Machine-learning estimates, not calculations

Task: estimate the surrogate HSE06 result for Ga on Al's site next to interstitial K in wurtzite AlN [P63mc] (remark: shallow levels aren't counted).
Answer: (+1/−1) thermodynamic transition level above the valence band edge 5.2 eV

Q: What does surrogate HSE06 give for a complex of interstitial C and Si replacing Ga in β-gallium sesquioxide [C2/m]?
A: The complex binding energy (Si(Ga)^{+1} + C(i)^{+2} ⇌ (Si(Ga)-C(i))^{+3}, isolated defects minus complex) is -0.57 eV.

Task: estimate the surrogate HSE06 result for a complex of Te replacing C and Mg replacing Si in 4H-carborundum [P63mc].
Answer: complex binding energy (Mg(Si)^{-2} + Te(C)^{+2} ⇌ (Mg(Si)-Te(C))^{0}, isolated defects minus complex) 2.63 eV

Q: What does estimated HSE06 give for a complex of O replacing N and In replacing Si in β-trisilicon tetranitride?
A: The complex binding energy (E_F at the VBM, isolated defects minus complex) is 0.98 eV.

Q: What does ML-predicted HSE06 give for Be on Hf's site next to Zr on Hf's site in monoclinic HfO2 [P21/c]?
A: The complex binding energy (neutral defects, isolated defects minus complex) is 0.14 eV.

Q: What does ML-estimated HSE06 give for a complex of Mo replacing Al and an Al antisite on the O site in rhombohedral lanthanum aluminium oxide (remark: shallow levels aren't counted)?
A: The (+6/+5) thermodynamic transition level above the valence band edge is 2 eV.

Q: What does ML-estimated HSE06 give for a complex of interstitial Be and Cd replacing La in hexagonal lanthanum sesquioxide (remark: shallow levels aren't counted)?
A: The (+1/−1) thermodynamic transition level below the conduction band edge is 1.18 eV.

Q: What does estimated HSE06 give for a complex of Sb replacing Hf and Ga replacing Hf in hafnium zirconate [Pc] (ordered alloy phase) (remark: shallow levels aren't counted)?
A: The (+1/0) thermodynamic transition level above the valence band edge is 0.69 eV.

Task: estimate the ML-estimated HSE06 result for a complex of As replacing Ga and Al replacing Ga in hexagonal gallium mononitride (remark: shallow levels aren't counted).
Answer: (+2/0) thermodynamic transition level above the valence band edge 2.47 eV

Task: estimate the surrogate r²SCAN result for vacancy-assisted diffusion of substitutional Ga on Pt sites in fcc platinum.
Answer: migration barrier 1.04 eV

Task: estimate the ML-estimated HSE06 result for a complex of interstitial Co and Ge replacing B in h-boron nitride [P63/mmc] (remark: shallow levels aren't counted).
Answer: acceptor ionization energy (0/−1) 5.22 eV

Q: What does surrogate HSE06 give for a complex of interstitial Ni and Cl at a substitutional site in diamond-cubic germanium?
A: The complex binding energy (Cl(Ge)^{-1} + Ni(i)^{0} ⇌ (Cl(Ge)-Ni(i))^{-1}, isolated defects minus complex) is 0.69 eV.

Task: estimate the estimated HSE06 result for a complex of Nb replacing Zr and Li replacing Zr in baddeleyite (zirconium(IV) oxide) (remark: shallow levels aren't counted).
Answer: (0/−2) thermodynamic transition level below the conduction band edge 3.71 eV

Q: What does estimated HSE06 give for a complex of interstitial Li and Ge replacing Si in α-quartz silicon(IV) oxide?
A: The complex binding energy (neutral defects, isolated defects minus complex) is 1.8 eV.

Task: estimate the ML-predicted HSE06 result for a complex of interstitial Cr and In replacing Ge in rutile germanium(IV) oxide [P42/mnm] (remark: shallow levels aren't counted).
Answer: (+2/+1) thermodynamic transition level above the valence band edge 1.74 eV

Q: What does ML-estimated HSE06 give for a complex of interstitial vanadium and interstitial O in diamond cubic elemental silicon (remark: shallow levels aren't counted)?
A: The (+2/+1) thermodynamic transition level above the valence band edge is 0.22 eV.

Q: What does estimated r²SCAN give for Cd migration by the interstitial mechanism in Y2O3 [Ia-3] (bixbyite, charge 0)?
A: The migration barrier is 0.6 eV.

Task: estimate the estimated HSE06 result for a complex of In replacing Al and Ag replacing Al in sapphire (aluminum(III) oxide).
Answer: complex binding energy (Ag(Al)^{-1} + In(Al)^{0} ⇌ (Ag(Al)-In(Al))^{-1}, isolated defects minus complex) 0.17 eV

Task: estimate the ML-predicted r²SCAN result for vacancy-assisted diffusion of substitutional Sn on Ca sites in fluorite-type calcium difluoride (q = 0).
Answer: migration barrier 2.11 eV

Q: What does estimated HSE06 give for a complex of Ti replacing Si and Se replacing O in zircon-type hafnium(IV) silicate (remark: shallow levels aren't counted)?
A: The (+4/+2) thermodynamic transition level above the valence band edge is 0.7 eV.

Q: What does surrogate HSE06 give for a complex of Nb replacing In and Ag replacing Zn in indium gallium zinc oxide [P2/m] (ordered alloy phase)?
A: The complex binding energy (E_F at the VBM, isolated defects minus complex) is -0.11 eV.

Q: What does ML-predicted r²SCAN give for diffusion of interstitial Cr in zinc-blende ZnTe (q = +3)?
A: The migration barrier is 1.11 eV.

Task: estimate the ML-predicted HSE06 result for a complex of Hf replacing In and B replacing In in c-diindium trioxide.
Answer: complex binding energy (B(In)^{0} + Hf(In)^{+1} ⇌ (B(In)-Hf(In))^{+1}, isolated defects minus complex) 0.18 eV

Q: What does surrogate HSE06 give for a complex of O replacing As and Cu replacing B in zinc-blende boron monoarsenide?
A: The complex binding energy (neutral defects, isolated defects minus complex) is 2.37 eV.

Q: What does ML-HSE06 give for diffusion of interstitial S in diamond-cubic carbon (q = +2)?
A: The migration barrier is 2.48 eV.

Q: What does ML-r²SCAN give for vacancy-assisted diffusion of substitutional Te on Se sites in zinc-blende ZnSe (q = -2)?
A: The migration barrier is 2.73 eV.

Q: What does ML-predicted r²SCAN give for Ge migration by the interstitial mechanism in ZrSiO4 [I41/amd] (zircon-type, charge +4)?
A: The migration barrier is 0.99 eV.

Task: estimate the ML-estimated HSE06 result for Cu on Ti's site next to interstitial F in rutile TiO2 [P42/mnm].
Answer: complex binding energy (Cu(Ti)^{0} + F(i)^{+1} ⇌ (Cu(Ti)-F(i))^{+1}, isolated defects minus complex) 0.66 eV

Q: What does estimated HSE06 give for a complex of interstitial F and vanadium replacing Si in zinc-blende SiGe (ordered alloy phase)?
A: The complex binding energy (vanadium(Si)^{0} + F(i)^{+1} ⇌ (vanadium(Si)-F(i))^{+1}, isolated defects minus complex) is 0.49 eV.

Task: estimate the ML-HSE06 result for a complex of interstitial Cu and a Zn vacancy defect in wurtzite zinc monoxide [P63mc] (remark: shallow levels aren't counted).
Answer: (0/−1) thermodynamic transition level below the conduction band edge 0.66 eV

Task: estimate the surrogate HSE06 result for a complex of Lu replacing W and Ga replacing S in tungstenite (tungsten(IV) sulfide) [P63/mmc] (remark: shallow levels aren't counted).
Answer: (+1/0) thermodynamic transition level above the valence band edge 0.21 eV

Task: estimate the ML-HSE06 result for a complex of a P vacancy defect and Mn replacing Ga in 3C-gallium monophosphide (remark: shallow levels aren't counted).
Answer: (+2/+1) thermodynamic transition level above the valence band edge 0.23 eV